Estimates for ideal, clean interfaces

With ML-estimated r2SCAN+rVV10, we obtain for the interface between Sr(111) and Ti-terminated 312 MAX-structured Ti3AlC2(0001) (remark: this method has passed no lab check, and failed one on pairs that react) a W_sep of 1.79 J m⁻².
Calculations on the hexagonal MoP(0001)/hexagonal Pd2Ge(11-21) interface with ML-estimated r2SCAN+rVV10 yield a W_sep of 3.82 J m⁻².
With ML-estimated r2SCAN+rVV10, we obtain for the interface between Sr(111) and TaN(11−20) (ε-TaN type) (remark: this method has passed no lab check, and failed one on pairs that react) a W_sep of 1.94 J m⁻².
Calculations on the hexagonal MoP(0001)/rhombohedral IrF3(01-12) interface with ML-estimated r2SCAN+rVV10 (remark: this method failed a lab check: work of separation) yield a W_sep of 3.01 J m⁻².
Calculations on the hexagonal NbN(10-10)/tetragonal MnPt(001) interface with ML-estimated r2SCAN+rVV10 yield a W_sep of 3.68 J m⁻².
With ML-estimated r2SCAN+rVV10, we obtain for the cubic Ac(111)/orthorhombic Al4CO4(110) interface (remark: this method failed a lab check: work of separation) a W_sep of 1.52 J m⁻².
With ML-estimated r2SCAN+rVV10, we obtain for P6/mmm HfB2(11-20) on Pm-3n Nb3Te(100) a W_sep of 4.7 J m⁻².
With ML-estimated r2SCAN+rVV10, we obtain for the tetragonal PtS(100)/trigonal Ge2As2Te5(0001) interface a W_sep of 1.14 J m⁻².
With ML-estimated r2SCAN+rVV10, we obtain for the hexagonal NbN(10-11)/cubic Ir(111) interface a W_sep of 4.8 J m⁻².
Calculations on the orthorhombic Zr3AlN(021)/tetragonal Zr9S2(101) interface with ML-estimated r2SCAN+rVV10 yield a W_sep of 3.84 J m⁻².
With ML-estimated r2SCAN+rVV10, we obtain for the orthorhombic TiSi(001)/monoclinic PbTi3O7(001) interface (remark: this method failed a lab check: work of separation) a W_sep of 1.92 J m⁻².
Calculations on R-3m CuInO2(01-12) on I4/mmm Th2N2Te(101) with ML-estimated r2SCAN+rVV10 yield a W_sep of 1.08 J m⁻².
With ML-estimated r2SCAN+rVV10, we obtain for the cubic LaZn(110)/hexagonal Ti3AlC2(0001) interface a W_sep of 2.7 J m⁻².
Calculations on the tetragonal Ta2Ni(110)/tetragonal TaO2(100) interface with ML-estimated r2SCAN+rVV10 yield a W_sep of 3.58 J m⁻².
With ML-estimated r2SCAN+rVV10, we obtain for the tetragonal NbIr(101)/cubic YPd3(100) interface a W_sep of 3.83 J m⁻².
Calculations on the cubic LaPd3(110)/monoclinic Ga2O3(100) interface with ML-estimated r2SCAN+rVV10 (remark: this method failed a lab check: work of separation) yield a W_sep of 1.5 J m⁻².
Calculations on the tetragonal Ta2Si(101)/hexagonal NbGe2(10-10) interface with ML-estimated r2SCAN+rVV10 yield a W_sep of 3.65 J m⁻².
Calculations on Fm-3m CaF2(111) on P2/c ZnWO4(110) with ML-estimated r2SCAN+rVV10 yield a W_sep of 0.8 J m⁻².
Calculations on the orthorhombic PtGe(101)/monoclinic Ni5Ge3(100) interface with ML-estimated r2SCAN+rVV10 yield a W_sep of 2.84 J m⁻².
Calculations on the cubic ScNi2(100)/orthorhombic Ag2GeO3(001) interface with ML-estimated r2SCAN+rVV10 (remark: this method failed a lab check: work of separation) yield a W_sep of 3.4 J m⁻².
With ML-estimated r2SCAN+rVV10, we obtain for the cubic CoCr2O4(110)/tetragonal Sr3Ti2O7(001) interface a W_sep of 1.25 J m⁻².
With ML-estimated r2SCAN+rVV10, we obtain for the interface between CoAl(110) and CrB-structured VB(111) (remark: this method has passed no lab check, and failed one on pairs that react) a W_sep of 4.55 J m⁻².
Calculations on the cubic AlP(110)/cubic Rb2Se(110) interface with ML-estimated r2SCAN+rVV10 yield a W_sep of 0.79 J m⁻².
With ML-estimated r2SCAN+rVV10, we obtain for the orthorhombic RuB2(001)/cubic YPt3(100) interface a W_sep of 4.64 J m⁻².